formula, theory, remark, formation energy E_f [eV/atom]
amorphous Sb68Mg20Zn12 oxide, ML-r2SCAN+rVV10, a learned potential made the glass, -1.8
amorphous In20Ge11Se69, ML-r2SCAN+rVV10, a learned potential made the glass, -0.3
Co₀.₅₁Fe₀.₃₈Nb₀.₁₁ glass, ML-r2SCAN, a learned potential made the glass, 0.1
amorphous Zr75S25 oxynitride with 49% N, ML-r2SCAN+rVV10, a learned potential made the glass, -2.4
Hf₀.₆₉Ti₀.₁₇La₀.₁₄Ox glass, ML-r2SCAN+rVV10, a learned potential made the glass, -3.7
Zr₀.₅₂Al₀.₂₉Nb₀.₁₉Ox glass, ML-r2SCAN+rVV10, a learned potential made the glass, -3.4
amorphous In52As30Ge18 oxide, ML-r2SCAN+rVV10, a learned potential made the glass, -1.8
Te₀.₅₉Si₀.₂₂S₀.₁₉ glass, ML-r2SCAN+rVV10, a learned potential made the glass, -0.1
Te₀.₇₁Ge₀.₂Sb₀.₀₉ glass, ML-r2SCAN+rVV10, a learned potential made the glass, 0.1
W₀.₆₈Sn₀.₃₂Ox glass, ML-r2SCAN+rVV10, a learned potential made the glass, -2.1
In₀.₈Ga₀.₁₁Sn₀.₀₅Y₀.₀₄Ox glass, ML-r2SCAN+rVV10, a learned potential made the glass, -1.9
Mg₀.₇₆Ni₀.₁₆Cu₀.₀₈ glass, ML-r2SCAN, a learned potential made the glass, 0.0
"zirconium-tellurium-selenium glass (10 at.% Zr, 70 at.% Te and 20 at.% Se)", ML-r2SCAN+rVV10, a learned potential made the glass, -0.1
Al₀.₆₂P₀.₂₃Mg₀.₁₅Ox glass, ML-r2SCAN+rVV10, a learned potential made the glass, -3.0
amorphous W26Ti46As28, ML-r2SCAN+rVV10, a learned potential made the glass, -0.4
Al₀.₄₈H₀.₂₇Ni₀.₂₅ glass (mass density 2.223 g cm⁻³), ML-r2SCAN+rVV10, a learned potential made the glass, -0.1